# ML estimates

We ran ML-GW (G0W0@r2SCAN) on Nb4V2S10O5 (Pm-3) and found that its estimated band gap is 1.24 eV.

When MgTa2N4 (Fd-3m) is calculated with ML-PBE0, the estimated band gap is 2.18 eV.

When BaSr8Mo3O18 (P1) is calculated with ML-HSE06, the estimated band gap is 3.64 eV.

We ran ML-HSE06 on C8H8Br2F2 (P21/c) and found that its estimated band gap is 5.28 eV.

We ran ML-HSE06 on Nb3V(AsO4)6 (P1) and found that its estimated band gap is 3.07 eV.

When Ba3Hg2Pb3Se2S12 (P2/m) is calculated with ML-HSE06, the estimated band gap is 2.11 eV.

When Nd2Be2O5 (C2/c) is calculated with ML-HSE06 (remark: 4f levels left out), the estimated band gap is 5.76 eV.

We ran ML-GW (G0W0@r2SCAN) on K2Na4Cd9Te12 (P2/m) and found that its estimated band gap is 2.10 eV.

When Hg4Ta2O9 (P-1) is calculated with ML-HSE06, the estimated band gap is 2.91 eV.

We ran ML-HSE06 on ordered Cs0.5RbNa0.5HfCl6 (P3) and found that its estimated band gap is 5.64 eV.

When ordered Ba0.5Ca1.5BeAs2 (P-1) is calculated with ML-DD-RSH-CAM with spin-orbit coupling, the estimated band gap is 1.27 eV.

We ran ML-HSE06 on Rb2Al2O(PO4)2 (Cmcm) and found that its estimated band gap is 6.57 eV.

When BaCa7Zr4Ni4S24 (P-1) is calculated with ML-HSE06, the estimated band gap is 1.23 eV.

We ran ML-HSE06 on ordered Cs0.75Rb0.25I (Cmmm) and found that its estimated band gap is 4.91 eV.

We ran ML-HSE06 on Ni5SnO8 (Cmmm) and found that its estimated band gap is 1.32 eV.

We ran ML-HSE06 on Sr4V2O9 (P-3c1) and found that its estimated band gap is 3.45 eV.

When SiZn3 (I4/mmm) is calculated with ML-HSE06, the estimated band gap is 0.00 eV.

When Nd5B4C4S5 (Cmce) is calculated with ML-HSE06 (remark: 4f levels left out), the estimated band gap is 0.00 eV.

We ran ML-DD-r2SCANH with spin-orbit coupling on Mg2YTaO6 (P21/c) and found that its estimated band gap is 6.93 eV.

When MgMn5S8 (P4/nmm) is calculated with ML-HSE06, the estimated band gap is 0.00 eV.

We ran ML-HSE06 on Cr8CuTe8 (Fm-3m) and found that its estimated band gap is 0.00 eV.

We ran ML-HSE06 on Lu2CoTe3O (Fd-3m) and found that its estimated band gap is 0.93 eV.

When Na3LuSi2O7 (P21) is calculated with ML-HSE06, the estimated band gap is 5.77 eV.

We ran ML-HSE06 on Mn6GeO4 (P4/n) and found that its estimated band gap is 0.58 eV.

We ran ML-HSE06 on Y6I2S3 (R-3m) and found that its estimated band gap is 0.00 eV.

When VSiS3 (Pnnm) is calculated with ML-HSE06, the estimated band gap is 2.50 eV.

When Mg2Ga5IrSe11 (P2/m) is calculated with ML-DD-r2SCANH with spin-orbit coupling, the estimated band gap is 1.71 eV.

When CeEuMg2Zn4 (Cmm2) is calculated with ML-HSE06, the estimated band gap is 0.00 eV.

When Al2Se2S (Cc) is calculated with ML-HSE06, the estimated band gap is 3.40 eV.

We ran ML-HSE06 on Mo19S36 (R3) and found that its estimated band gap is 1.03 eV.

We ran ML-HSE06 on C27H34N6RuSi3 (R3) and found that its estimated band gap is 4.02 eV.

When Li3CuO2 (Ibam) is calculated with an ML model of an optimally tuned hybrid with spin-orbit coupling, the estimated band gap is 3.99 eV.